Surrogate-model predictions

At the estimated DFT-HSE06 level, migration of the As_O–Vac_O pair in hexagonal lanthanum oxide (q=-1) shows a migration barrier of 2.18 eV.

According to estimated DFT-HSE06, interstitial arsenic (Asᵢ) diffusion in rutile germanium dioxide (q=+3) has a migration barrier of 1.88 eV.

According to estimated DFT-r2SCAN, Sn migration by the vacancy mechanism in ZnTe (F-43m) (zinc-blende, on Zn's site, paired with a vacancy of Zn, charge 0) has a migration barrier of 1.5 eV.

At the estimated DFT-r2SCAN level, interstitial tungsten (Wᵢ) diffusion in 4H-silicon carbide (q=+2) shows a migration barrier of 2.61 eV.

According to estimated DFT-r2SCAN, interstitial rhenium (Reᵢ) diffusion in orthorhombic disilicon dinitride oxide (q=+2) has a migration barrier of 0.85 eV.

At the ML-estimated DFT-r2SCAN level, migration of the Re_Au–Vac_Au pair in fcc gold shows a migration barrier of 1.33 eV.

According to surrogate DFT-r2SCAN, S migration by the interstitial mechanism in SnO (P4/nmm) (tetragonal, charge -2) has a migration barrier of 0.74 eV.

According to ML-predicted DFT-r2SCAN, B migration by the vacancy mechanism in Mo (Im-3m) (bcc, on Mo's site, paired with a vacancy of Mo) has a migration barrier of 1.46 eV.

At the ML-predicted DFT-HSE06 level, interstitial chromium (Crᵢ) diffusion in garnet YAG (q=0) shows a migration barrier of 0.83 eV.

At the surrogate DFT-HSE06 level, migration of the Re_Hf–Vac_Hf pair in polar orthorhombic hafnium oxide (q=-1) shows a migration barrier of 3.14 eV.

At the estimated DFT-r2SCAN level, interstitial tungsten (Wᵢ) diffusion in bixbyite indium oxide (q=+4) shows a migration barrier of 1.74 eV.

At the surrogate DFT-r2SCAN level, interstitial fluorine (Fᵢ) diffusion in diamond-cubic germanium (q=+1) shows a migration barrier of 1.22 eV.

According to ML-estimated DFT-r2SCAN, interstitial ruthenium (Ruᵢ) diffusion in bulk 2H-molybdenum disulfide (q=+2) has a migration barrier of 1.32 eV.

According to ML-estimated DFT-HSE06, interstitial tantalum (Taᵢ) diffusion in zinc-blende ZnS (q=+1) has a migration barrier of 1.21 eV.

At the ML-DFT-HSE06 level, interstitial copper (Cuᵢ) diffusion in zircon-type ZrSiO₄ (q=0) shows a migration barrier of 0.18 eV.

At the ML-estimated DFT-HSE06 level, interstitial arsenic (Asᵢ) diffusion in bixbyite scandium oxide (q=+3) shows a migration barrier of 1.88 eV.

According to ML-DFT-HSE06, Se migration by the vacancy mechanism in C (Fd-3m) (diamond-cubic, on C's site, paired with a vacancy of C, charge +1) has a migration barrier of 9.27 eV.

At the surrogate DFT-r2SCAN level, interstitial tin (Snᵢ) diffusion in rhombohedral lithium tantalate (q=0) shows a migration barrier of 1.01 eV.

At the ML-predicted DFT-r2SCAN level, interstitial palladium (Pdᵢ) diffusion in ordered zinc-blende GaInAs₂ (q=+2) shows a migration barrier of 0.48 eV.

At the ML-DFT-r2SCAN level, interstitial vanadium diffusion in wurtzite beryllium oxide (q=+1) shows a migration barrier of 1.66 eV.

According to ML-estimated DFT-r2SCAN, Zr migration by the interstitial mechanism in CdTe (F-43m) (zinc-blende, charge +4) has a migration barrier of 1.48 eV.

At the surrogate DFT-HSE06 level, Sn migration by the vacancy mechanism in ZrO2 (P42/nmc) (tetragonal, on Zr's site, paired with a vacancy of Zr, charge -4) shows a migration barrier of 3.02 eV.

At the estimated DFT-r2SCAN level, migration of the I_P–Vac_P pair in zinc-blende gallium phosphide (q=+3) shows a migration barrier of 2.84 eV.

At the ML-predicted DFT-r2SCAN level, migration of the Cu_Ag–Vac_Ag pair in fcc silver shows a migration barrier of 0.62 eV.

At the ML-predicted DFT-r2SCAN level, interstitial beryllium (Beᵢ) diffusion in orthorhombic yttrium fluoride (q=+2) shows a migration barrier of 1.04 eV.

At the ML-predicted DFT-r2SCAN level, interstitial palladium (Pdᵢ) diffusion in corundum alumina (q=+1) shows a migration barrier of 1.95 eV.

At the estimated DFT-HSE06 level, interstitial cobalt (Coᵢ) diffusion in rock-salt magnesium oxide (q=-1) shows a migration barrier of 0.56 eV.

According to estimated DFT-r2SCAN, Fe migration by the interstitial mechanism in SnO2 (P42/mnm) (rutile, charge +3) has a migration barrier of 0.56 eV.

According to surrogate DFT-r2SCAN, interstitial hafnium (Hfᵢ) diffusion in bulk 2H-tungsten diselenide (q=+4) has a migration barrier of 1.71 eV.

According to ML-estimated DFT-r2SCAN, migration of the Ge_Zn–Vac_Zn pair in wurtzite zinc oxide (q=0) has a migration barrier of 1.62 eV.

At the ML-predicted DFT-r2SCAN level, interstitial cadmium (Cdᵢ) diffusion in ordered zinc-blende SiGe (q=+1) shows a migration barrier of 0.66 eV.

At the surrogate DFT-r2SCAN level, migration of the Li_Si–Vac_Si pair in diamond-cubic silicon (q=+1) shows a migration barrier of 1.45 eV.